Approximate values from a learned model for known or invented materials

- Ba₈Ge₆Pd₅Rh₄Au₁₀ (Im3̄m, #229): ML-r2SCAN predicted energy gap 0.0 eV
- NaKSb₂O₄ (R3, #146): ML-r2SCAN+rVV10 predicted energy gap 2.8 eV
- YAc₂HO₃ClF (P3̄m1, #164): ML-r2SCAN+rVV10 predicted energy gap 4.1 eV
- SnZrSrBaO₆ (P4/nmm, #129): ML-r2SCAN+rVV10 predicted energy gap 4.7 eV
- V₄Ba₇O₁₇ (R3̄m, #166): ML-r2SCAN predicted energy gap 3.8 eV
- PdRe₉Fe₂Y₆Sr₃ (C2/c, #15): ML-revTPSS predicted energy gap 0.0 eV
- Zn₃AlCa₁₀ (Ibam, #72): ML-r2SCAN predicted energy gap 0.0 eV
- AuNi₆Fe (P4/mmm, #123): ML-r2SCAN predicted energy gap 0.0 eV